Machine-learning estimates, not calculations

- tetragonal NbIr(101)/orthorhombic LaInO$_3$(110) interface: ML-predicted r²SCAN+rVV10 (remark: this method failed a lab check: work of separation) separation work 2.8 J/m²
- hexagonal NbN(10-11)/trigonal Er$_2$O$_2$Se(01-11) interface: ML-predicted r²SCAN+rVV10 (remark: this method failed a lab check: work of separation) separation work 2.25 J/m²
- P63/mmc Zr(10-11) on Fm-3m Au(110): ML-predicted r²SCAN+rVV10 separation work 4.03 J/m²
- tetragonal ZrAl$_3$(001)/cubic Al(111) interface: ML-predicted r²SCAN+rVV10 separation work 2.22 J/m²
- TiSi$_2$(001) [Fddd]/cubic InAs(111)A interface: ML-predicted r²SCAN+rVV10 (remark: this method failed a lab check: work of separation) separation work 1.61 J/m²
- cubic GaSb(110)/cubic Si(110) interface: ML-predicted r²SCAN+rVV10 separation work 1.61 J/m²
- cubic Sr$_3$SnO(100)/cubic Cu$_3$Au(110) interface: ML-predicted r²SCAN+rVV10 separation work 2.08 J/m²
- monoclinic Cu$_2$SnS$_3$(010)/GaSe(0001) [P-6m2] interface: ML-predicted r²SCAN+rVV10 separation work 0.24 J/m²
- cubic ZrMo$_2$(110)/orthorhombic La$_2$TiO$_5$(001) interface: ML-predicted r²SCAN+rVV10 (remark: this method failed a lab check: work of separation) separation work 2.4 J/m²
- hexagonal Y$_5$Si$_3$(0001)/trigonal Pr$_2$O$_2$Se(0001) interface: ML-predicted r²SCAN+rVV10 (remark: this method failed a lab check: work of separation) separation work 1.58 J/m²
- cubic Ca$_3$SnO(100)/cubic GeTe(100) interface: ML-predicted r²SCAN+rVV10 separation work 0.94 J/m²
- P63/mmc BN(0001) on R-3m RbLaSe2(0001): ML-predicted r²SCAN+rVV10 separation work 0.22 J/m²